Surrogate-model predictions

ML-estimated r²SCAN+rVV10 predicts that P63/mmc Cr2AlC(0001) on F-43m InP(111)A (remark: this method failed a lab check: work of separation) has a work of separation of 3.3 J/m².